Approximate values: calculated results with some random noise added.

In the approximate DFT (r2SCAN) description of Sc in the Cu matrix (T = 850 K), the segregation free energy at grain boundaries (ΔF_seg) is about -0.8 eV.
Going by approximate DFT (r2SCAN), the segregation free energy at grain boundaries (ΔF_seg) for La in the Ag matrix (T = 500 K) should be about -1.21 eV.
[approximate DFT (r2SCAN)] The segregation free energy at grain boundaries (ΔF_seg) for Tl in the Al matrix (T = 450 K) is -0.8 eV.
[approximate DFT (r2SCAN)] The segregation free energy at grain boundaries (ΔF_seg) for Sn in Ag at 500 K is -0.03 eV.
What does approximate DFT (r2SCAN) give for the segregation free energy at grain boundaries (ΔF_seg) of O in the Ag matrix (T = 850 K)? about -0.17 eV.
